Machine-learning estimates, not calculations

surrogate r2SCAN+rVV10 run on orthorhombic HfSi2(010)/orthorhombic CaSO4(010) junction (remark: this method failed a lab check: work of separation) finished: work of separation = 0.6 J/m^2
surrogate r2SCAN+rVV10 run on orthorhombic V3B4(001)/hexagonal Ru(0001) junction finished: work of separation = 5.2 J/m^2
surrogate r2SCAN+rVV10 run on hexagonal LaZn5(10-10)/orthorhombic Y3Ge5(010) junction finished: work of separation = 2 J/m^2
surrogate r2SCAN+rVV10 run on film of Cr(110) on WSi-terminated W5Si3(110) (W5Si3 type) (remark: this method has passed no lab check, and failed one on pairs that react) finished: work of separation = 4.6 J/m^2
surrogate r2SCAN+rVV10 run on delafossite PtCoO2(01-12)/tetragonal LaCuOSe(100) junction (remark: this method failed a lab check: work of separation) finished: work of separation = 0.9 J/m^2
surrogate r2SCAN+rVV10 run on trigonal Ta2C(0001)/cubic PdCu3(100) junction finished: work of separation = 4.8 J/m^2
surrogate r2SCAN+rVV10 run on P63/mmc La(0001) on Pmc21 InGaN2(010) [wurtzite (10-10)] (remark: this method failed a lab check: work of separation) finished: work of separation = 3.1 J/m^2
surrogate r2SCAN+rVV10 run on trigonal Ti2O(10-10)/hexagonal close-packed Lu(10-11) junction finished: work of separation = 3.4 J/m^2
surrogate r2SCAN+rVV10 run on P63/mcm Sc5Si3(0001) on P63/mmc TlInS2(0001) (remark: this method failed a lab check: work of separation) finished: work of separation = 1.6 J/m^2
surrogate r2SCAN+rVV10 run on Fd-3m LaMg2(111) on P63/mmc Be(0001) finished: work of separation = 2.5 J/m^2
surrogate r2SCAN+rVV10 run on Pnma PtGe(011) on P-3m1 Pr2O2S(0001) (remark: this method failed a lab check: work of separation) finished: work of separation = 1 J/m^2
surrogate r2SCAN+rVV10 run on NaCl-type InTe(111)/rhombohedral UO2F2(0001) junction (remark: this method failed a lab check: work of separation) finished: work of separation = 0.6 J/m^2
surrogate r2SCAN+rVV10 run on cubic MgAg(111)/body-centered cubic Mo(111) junction finished: work of separation = 3.7 J/m^2
surrogate r2SCAN+rVV10 run on hexagonal Hf5Si3(10-10)/tetragonal Ta3B2(110) junction finished: work of separation = 5.3 J/m^2
surrogate r2SCAN+rVV10 run on trigonal Pd3P2S8(0001)/α-CaF2(111) junction finished: work of separation = 0.1 J/m^2
surrogate r2SCAN+rVV10 run on Fm-3m Ir(110) on F-43m BN(110) (remark: this method failed a lab check: work of separation) finished: work of separation = 2.1 J/m^2
surrogate r2SCAN+rVV10 run on hexagonal VB2(10-12)/body-centered cubic K(100) junction finished: work of separation = 1.3 J/m^2
surrogate r2SCAN+rVV10 run on tetragonal BaO2(001)/cubic KMgF3(100) junction finished: work of separation = 1.1 J/m^2
surrogate r2SCAN+rVV10 run on tetragonal Ta3B2(100)/cubic RuTe2(100) junction (remark: this method failed a lab check: work of separation) finished: work of separation = 2.5 J/m^2
surrogate r2SCAN+rVV10 run on body-centered cubic W(110)/orthorhombic Na3AgO2(011) junction (remark: this method failed a lab check: work of separation) finished: work of separation = 1.6 J/m^2
surrogate r2SCAN+rVV10 run on hexagonal Re(10-10)/orthorhombic PtGe(011) junction finished: work of separation = 3.1 J/m^2
surrogate r2SCAN+rVV10 run on tetragonal BaWO4(101)/hexagonal CdS(10-10) junction finished: work of separation = 0.6 J/m^2
surrogate r2SCAN+rVV10 run on I41/a HfGeO4(001) on Fd-3m C(111) finished: work of separation = 3.1 J/m^2
surrogate r2SCAN+rVV10 run on P6/mmm MgB2(10-10) on Pmmm KAuO2(001) (remark: this method failed a lab check: work of separation) finished: work of separation = 0.4 J/m^2
surrogate r2SCAN+rVV10 run on Imm2 Cu2GeTe3(010) on P63/mmc SrAgP(10-10) (remark: this method failed a lab check: work of separation) finished: work of separation = 0.6 J/m^2
surrogate r2SCAN+rVV10 run on Fm-3m ZrN(100) on Pnma PtSi(101) finished: work of separation = 2.4 J/m^2
surrogate r2SCAN+rVV10 run on tetragonal Mo5Si3(101)/hexagonal SrPd5(0001) junction finished: work of separation = 4 J/m^2
surrogate r2SCAN+rVV10 run on face-centered cubic Al(111)/MgCu2-type YPt2(110) junction finished: work of separation = 3.3 J/m^2
surrogate r2SCAN+rVV10 run on orthorhombic FeAl6(001)/tetragonal V3B2(100) junction finished: work of separation = 4.1 J/m^2
surrogate r2SCAN+rVV10 run on P63/mmc Ta2GaC(0001) on P6/mmm YB2(10-11) finished: work of separation = 3.5 J/m^2
surrogate r2SCAN+rVV10 run on Im-3m Li(100) on P-3m1 CaMg2N2(10-11) (remark: this method failed a lab check: work of separation) finished: work of separation = 1.1 J/m^2